About these data: all values are estimated by a machine-learned model of the named method and are neither calculated nor measured. Some random noise has been added.

The short answer is that the estimated r2SCAN+rVV10 work of adhesion (energy per area to part the interface into relaxed surfaces, leaving the impurity where the energy is lower) for the rhodium(001)/lanthanum scandate (100) (orthorhombic perovskite type) interface after the addition of oxygen at 0.58 monolayer coverage (remark: this method failed a lab check: a work of adhesion's change between two substrates) is 1.81 J/m2.
Here the work of separation (relaxed separated slabs minus the joined interface, per unit area, with the impurity on its preferred side) for the gallium(010)/silicon carbide (112̄0) (4H structure) stack with magnesium at 1.88 monolayer coverage between the layers (remark: this method failed its lab check) is given by estimated r2SCAN+rVV10 as 2.0 J/m2.
[estimated r²SCAN] The work of separation (relaxed, with the impurity staying on whichever surface gives the lower energy) for an overlayer of nickel monoaluminide (110) on B-terminated yttrium diboride (0001) (aluminium diboride type) with 13.8 atoms of hydrogen per square nanometre at the buried interface (remark: not checked against measurements) is 0.31 J/m2.
The estimated r²SCAN relaxed separation work for a layer of titanium nitride (001) on a substrate of zirconia(210) (polar orthorhombic hafnia structure) with 7.8e14 atoms/cm² of titanium sandwiched between them (remark: not checked against measurements) is about 2.72 J/m2.
For the tin(100)/zirconia(210) (polar orthorhombic hafnia structure) interface after the addition of nitrogen at 3.4 atoms per nm² (remark: not checked against measurements), the work of separation (relaxed separated slabs minus the joined interface, per unit area, with the impurity on its preferred side) at the estimated r²SCAN level of theory is 0.87 J/m2.
The work of separation (relaxed separated slabs minus the joined interface, per unit area, with the impurity on its preferred side) for a film of tin(100) on alumina(0001) (corundum structure) with carbon at 0.75 monolayer coverage at the interface (remark: this method failed a lab check: a work of adhesion's change between two substrates), according to estimated r2SCAN+rVV10, is 1.12 J/m2.
The entry for a film of tin(100) on Hf-terminated strontium hafnate (101) (orthorhombic perovskite type) with sulfur at a dose of 3.0e14 cm^-2 at the interface (remark: this method failed a lab check: a work of adhesion's change between two substrates) records the estimated r2SCAN+rVV10 separation energy per unit area (after relaxation, impurity kept on the side that minimizes the energy) as about 0.7 J/m2.
When the yttrium(0001)-on-hafnium oxide (210) (polar orthorhombic hafnia structure) interface carrying chlorine at an areal density of 11.4 nm^-2 (remark: this method failed a lab check: a work of adhesion's change between two substrates) is treated with estimated r2SCAN+rVV10, the film-substrate work of separation (including relaxation, with the impurity remaining on the surface where it is more stable) is 1.5 J/m2.
Next is the rhenium(0001)/silicon nitride (0001) (β-silicon nitride structure) stack with 10.0 boron atoms per square nanometre between the layers (remark: this method failed its lab check), where estimated r2SCAN+rVV10 puts the interfacial work of separation (both surfaces relaxed, impurity retained by the one that binds it more strongly) at 3.5 J/m2.
In the estimated r2SCAN+rVV10 description of calcium(111) in contact with Al-terminated vanadium aluminum carbide (0001) (211 MAX type) across an interface containing 1.1e15 carbon atoms per square centimetre (remark: this method has passed no lab check, and failed one on pairs that react), the film-substrate work of separation (including relaxation, with the impurity remaining on the surface where it is more stable) is 1.2 J/m2.
We consider the titanium aluminide (101)/iridium oxide (100) (rutile type) boundary decorated with 7.1e14 atoms/cm² of chlorine (remark: not checked against measurements), for which the estimated r²SCAN relaxed work of separation (impurity left on the energetically preferred surface) is 2.2 J/m2.
The short answer is that the estimated r2SCAN+rVV10 relaxed work of separation (cost per unit area of detaching the film, with the impurity on the more favourable face) for the nickel(111)/Ta-terminated tantalum nitride (0001) (ε-TaN structure) stack with 4.3e14 zirconium atoms per square centimetre between the layers (remark: this method has passed no lab check, and failed one on pairs that react) is about 5.2 J/m2.
